Rough figures, taken from calculations and perturbed at random

approximate HSE06 run on α-Al2O3, Cl on O's site next to Si on Al's site finished: position of the 0/-1 level above the VBM = 6.99 eV
approximate HSE06 run on HfZrO4 [Pc], La on the Hf sublattice next to Mg on the Hf sublattice, an ordered alloy (remark: the host may rearrange around Mg_Hf(0)) finished: charge-neutral pair binding energy = 1.26 eV